Throughout this document, values are a machine-learned model's estimates of what the named functional would produce, not calculations or measurements. Some random noise has been added.

Density functional theory with estimated r2SCAN puts the work of separation (relaxed, with the impurity staying on whichever surface gives the lower energy) for the Sn(100)/β-gallia-type Al2O3(100) interface with H at 1.30 monolayer coverage (remark: not checked against measurements) at about 0.10 J/m2.
We report the estimated r2SCAN relaxed work of separation for Cr(110) on N-ended ε-TaN-type TaN(11-21) with 5.7 atoms of Si per square nanometre where the two meet (remark: not checked against measurements) as 2.7 J/m2.
Result for the Ti(0001)/Ga-ended Ti2GaC(0001) (211 MAX structure) interface after the addition of C at 5.3 atoms per nm² (remark: not checked against measurements), estimated r2SCAN level, film-substrate work of separation (including relaxation, with the impurity remaining on the surface where it is more stable): about 3.5 J/m2.
The predicted work of separation (relaxed separated slabs minus the joined interface, per unit area, with the impurity on its preferred side) for W(110)/rock salt-type TiC(110) with 12.6 atoms of B per square nanometre between film and substrate (remark: this method has passed no lab check, and failed one on pairs that react), using estimated r2SCAN+rVV10, is 4.2 J/m².
Property: relaxed work of separation (cost per unit area of detaching the film, with the impurity on the more favourable face); system: Re-ended rhenium diboride-type ReB2(0001) coated with RuAl(110), with 3/4 ML of N at the boundary (remark: not checked against measurements); estimated r2SCAN value: 2.8 J/m².
Density functional theory with estimated r2SCAN+rVV10 puts the impurity-modified work of separation for the interface between Bi(0001) and GaN(10-10) (wurtzite structure) containing S at a coverage of 2.14 ML (remark: this method failed its lab check) at about 0.54 J/m².
For the Au(001)/α-MoB-type WB(112) interface with 7.8 atoms of C per square nanometre (remark: this method has passed no lab check, and failed one on pairs that react), the work of separation (relaxed, with the impurity staying on whichever surface gives the lower energy) at the estimated r2SCAN+rVV10 level of theory is 2.0 J/m2.
